Estimates, from a fitted model

Columns: ML-estimated atomic volume [Å³]; ML-estimated total thermal conductivity [W/mK]; ML-estimated maximum zone-centre phonon frequency [cm⁻¹]; ML-estimated formation enthalpy per atom [eV/atom]
AlBH5C5Br6P [Pc]: 19.7 1.52 2973 -0.37
NiCuTe2: 20 13.6 214 -0.21
FeLaNi2O5 [Pbam]: 11.3 3.74 693 -2.10
Ti10Ga6O: 15.5 3.38 464 -0.74
Br6Ge2Pd: 30 1.09 316 -0.67
AsNa: 24 1.38 251 -0.40
Co16Er5P12Ti3 [P-62m]: 13.0 3.60 458 -0.94
TiH9C2NO: 9.3 2.72 3187 -0.50
Br6K2LaRb: 39 0.60 185 -2.12
C2DySi2: 12.9 26.2 874 -0.48
GaH4C3IAs2: 17.8 2.46 2934 0.01
C2ClO6Rb3Zn: 17.6 0.92 1587 -1.92
As8Cs7Ga7O34: 17.6 2.13 975 -1.95
ErPr: 32 9.9 121 -0.07
CrRbS2: 21 2.29 346 -1.16
F6VZn: 12.4 2.53 667 -2.89
SnH8C2Br3O: 15.6 0.96 2959 -0.48
LiO4Tc: 13.3 2.77 940 -1.70
EuGaAs2: 25 3.06 237 -0.89
As23Cs5Mo21: 22 4.47 331 -0.33
ReCOCl8: 25 1.03 1355 -0.68
AsCl3Hg3: 27 0.363 315 -0.56
F6INO3STl6: 20 0.433 1052 -1.45
LaErZr3Ti6S21: 21 1.28 403 -1.65
Cr3O7Ru: 9.9 9.4 753 -1.96
P2S6TlY: 24 0.92 591 -0.94
CdCl6Tl4: 29 0.360 191 -1.13
BBr15OSi18: 28 1.71 845 -0.56
Al6AuDy2Ge4: 20 19.1 353 -0.51
Br5CdCoH15N5: 13.1 1.34 2553 -0.55
Ag2BiAlS4: 22 0.386 430 -0.57
CaPdBr4 [I4/mcm]: 29 1.12 276 -1.34